Rough figures, taken from calculations and perturbed at random

Within approximate HSE06, Al on Ga's site next to As on N's site in wurtzite GaN is found to have a binding energy for all-neutral constituents of -0.23 eV.